Task: estimate the ML-r2SCAN+rVV10 result for Ga4GeSb2Se in I-42m (at 300 kelvin).
Answer: lattice thermal conductivity 10 W/(m K)

Q: What does ML-r²SCAN give for SrGaPO in P63mc (at 300 K)?
A: The lattice thermal conductivity is 11 W/(m K).

Task: estimate the ML-r²SCAN result for HgAlAsSe in R3m (at 300 K).
Answer: lattice thermal conductivity 2.4 W/(m K)

Q: What does ML-r2SCAN+U give for SiNiTaO6 in P42nm (at 300 K)?
A: The lattice thermal conductivity is 10 W/(m K).